Surrogate-model predictions

compound & functional & remark & interfacial work of separation [J m⁻²] \\
\hline
Pm-3m YZn(111) on Fm-3m HgPo(100) & ML-predicted r2SCAN+rVV10 & - & 2.75 \\
BaAg2(011) (Imma)/NaBr(100) (Fm-3m) junction & ML-predicted r2SCAN+rVV10 & this method failed a lab check: work of separation & 0.4 \\
AlB2(0001) (P6/mmm)/MoSi2(101) (I4/mmm) junction & ML-predicted r2SCAN+rVV10 & - & 2.81 \\
I41/amd BaCu2O2(001) on P4/nmm BaHfN2(001) & ML-predicted r2SCAN+rVV10 & - & 1.88 \\
P63/mmc Mg(10-11) on Fd-3m Ti2C(111) & ML-predicted r2SCAN+rVV10 & - & 2.67 \\
NbB(010) (Cmcm)/W5Si3(100) (I4/mcm) junction & ML-predicted r2SCAN+rVV10 & - & 3.26 \\
Tl2PtCl6(111) (Fm-3m)/La2O3(0001) (P-3m1) junction & ML-predicted r2SCAN+rVV10 & - & 0.68 \\
FePd(001) (P4/mmm)/CdS(100) (F-43m) junction & ML-predicted r2SCAN+rVV10 & this method failed a lab check: work of separation & 2.57 \\
I4/mmm Sr4P2O(001) on Fm-3m ThO2(111) & ML-predicted r2SCAN+rVV10 & - & 0.66 \\
Ar(100) (Fm-3m)/Cu3NbSe4(100) (P-43m) junction & ML-predicted r2SCAN+rVV10 & - & 0.17 \\
YIr2(100) (Fd-3m)/Rb2S3(100) (Cmc21) junction & ML-predicted r2SCAN+rVV10 & this method failed a lab check: work of separation & 2 \\
TaB(111) (Cmcm)/Tm2O2S(01-11) (P-3m1) junction & ML-predicted r2SCAN+rVV10 & this method failed a lab check: work of separation & 1.95 \\
P4/mmm FePt(101) on P-3m1 BaMg2Sb2(10-11) & ML-predicted r2SCAN+rVV10 & this method failed a lab check: work of separation & 1.51 \\
Fe2B(211) (I4/mcm)/MoC(10-11) (P-6m2) junction & ML-predicted r2SCAN+rVV10 & - & 4.03 \\
TlCl(100) (Pm-3m)/Ba2ZrO4(001) (I4/mmm) junction & ML-predicted r2SCAN+rVV10 & - & 0.35 \\
Fm-3m Co2FeGa(100) on Fd-3m LaMg2(100) & ML-predicted r2SCAN+rVV10 & - & 3.01 \\
CuPd(110) on WSi2(101) (molybdenum disilicide structure) & ML-predicted r2SCAN+rVV10 & this method has passed no lab check, and failed one on pairs that react & 3.88 \\
I-42d AgGaSe2(110) on Pnma MgB4(001) & ML-predicted r2SCAN+rVV10 & - & 1.56 \\
Nb3B4(101) (Immm)/Mg(10-10) (P63/mmc) junction & ML-predicted r2SCAN+rVV10 & - & 3.02 \\
LuMg(111) (Pm-3m)/Fe4N(111) (Pm-3m) junction & ML-predicted r2SCAN+rVV10 & - & 3.63 \\
Ca2V2O7(101) (P-1)/MgSiN2(010) (Pna21) junction & ML-predicted r2SCAN+rVV10 & - & 1.53 \\
Pm-3m LaCd(100) on R-3c InBO3(10-14) & ML-predicted r2SCAN+rVV10 & this method failed a lab check: work of separation & 2.7 \\
Cmcm TaB(010) on Fm-3m LaSb(100) & ML-predicted r2SCAN+rVV10 & - & 3.1 \\
Ru2Si(100) (Pnma)/ScF3(110) (Pm-3m) junction & ML-predicted r2SCAN+rVV10 & this method failed a lab check: work of separation & 0.61 \\
Pm-3m ZrIr3(111) on P42/mnm ZnF2(101) & ML-predicted r2SCAN+rVV10 & this method failed a lab check: work of separation & 1.51 \\
Mo3Ge(100) (Pm-3n)/Zr3O(10-11) (R-3c) junction & ML-predicted r2SCAN+rVV10 & - & 3.78 \\
Sr4P2O(110) (I4/mmm)/KBrO3(11-20) (R3m) junction & ML-predicted r2SCAN+rVV10 & - & 0.61 \\
ZrRu(111) (Pm-3m)/ScTaO4(010) (P2/c) junction & ML-predicted r2SCAN+rVV10 & this method failed a lab check: work of separation & 1.9 \\
Mo3Ga(110) (Pm-3n)/Ni(111) (Fm-3m) junction & ML-predicted r2SCAN+rVV10 & - & 4.31 \\
Co2AlSi2(0001) (P-3m1)/Er(10-10) (P63/mmc) junction & ML-predicted r2SCAN+rVV10 & - & 3.61 \\
Cu(100) (Fm-3m)/NbSe2(0001) (P63/mmc) junction & ML-predicted r2SCAN+rVV10 & - & 1.62 \\
LaMg3(100) (Fm-3m)/LaCuO3(01-12) (R-3c) junction & ML-predicted r2SCAN+rVV10 & - & 8.06 \\